Estimated by a model fitted to DFT

zinc-blende InP [F-43m], P on the In site complexed with Re substituting for In; ML-estimated HSE06 hybrid DFT; binding energy of the complex for EF = Ev + Eg/2 (energy released on pairing) -0.01 eV
baddeleyite (ZrO2), Ta substituting for Zr complexed with Ni in an interstitial position; ML-HSE06 hybrid DFT; binding energy of the complex for neutral pair from neutral constituents (energy released on pairing) 0.34 eV
monoclinic Ga2O3, Al substituting for Ga complexed with Si substituting for O; ML-HSE06 hybrid DFT; binding energy of the complex for Al_Ga (q = 0) + Si_O (q = +4) → (Al_Ga–Si_O) (q = +4) (energy released on pairing) 0.1 eV
orthorhombic YF3 [Pnma], diffusion of interstitial As, q=-1; surrogate r2SCAN meta-GGA; migration barrier 0.57 eV
fluorite-type CaF2 [Fm-3m], diffusion of interstitial Be, q=+2; surrogate HSE06 hybrid DFT; migration barrier 0.92 eV
2H-WSe2 [P63/mmc], Cl on Se's site next to Zn on W's site; estimated HSE06 hybrid DFT; binding energy of the complex for Cl_Se (q = +1) + Zn_W (q = -3) → (Cl_Se–Zn_W) (q = -2) (energy released on pairing) 1.97 eV
monoclinic HfO2 [P21/c], Si substituting for Hf complexed with Li in an interstitial position; ML-HSE06 hybrid DFT (remark: shallow levels aren't counted); acceptor ionization energy (−1/0) 4.63 eV
h-BN, Ga substituting for N complexed with Zn substituting for B; ML-estimated HSE06 hybrid DFT; binding energy of the complex for Ga_N (q = +2) + Zn_B (q = +1) → (Ga_N–Zn_B) (q = +3) (energy released on pairing) 4.54 eV
hafnon (HfSiO4), C substituting for O complexed with Cl substituting for O; ML-predicted HSE06 hybrid DFT (remark: shallow levels aren't counted); (+5/+7) CTL above the VBM 1.36 eV
antiferrodistortive TiSrO3, Li substituting for Ti complexed with Cu in an interstitial position; ML-estimated HSE06 hybrid DFT; binding energy of the complex for Li_Ti (q = -3) + Cu_i (q = +1) → (Li_Ti–Cu_i) (q = -2) (energy released on pairing) 0.49 eV
zinc-blende ZnSe [F-43m], N substituting for Se complexed with Fe in an interstitial position; estimated HSE06 hybrid DFT (remark: shallow levels aren't counted); (0/+1) CTL above the VBM 1.13 eV
4H-SiC, Ag substituting for Si complexed with Be substituting for Si; ML-HSE06 hybrid DFT (remark: shallow levels aren't counted); (−1/0) CTL below the CBM 2.54 eV
β-Si3N4 [P63/m], Fe on Si's site next to In on Si's site; ML-predicted HSE06 hybrid DFT; binding energy of the complex for Fe_Si (q = 0) + In_Si (q = -1) → (Fe_Si–In_Si) (q = -1) (energy released on pairing) 0.25 eV
zinc-blende GaSb [F-43m], As substituting for Ga complexed with the Sb vacancy; ML-predicted HSE06 hybrid DFT; binding energy of the complex for neutral pair from neutral constituents (energy released on pairing) 1.32 eV
α-Al2O3, As substituting for O complexed with Fe substituting for Al; ML-predicted HSE06 hybrid DFT (remark: shallow levels aren't counted); (0/+1) CTL above the VBM 2.58 eV
cubic C [Fd-3m], Co at a substitutional site complexed with Ge at a substitutional site; ML-estimated HSE06 hybrid DFT (remark: shallow levels aren't counted); (+1/+2) CTL above the VBM 0.38 eV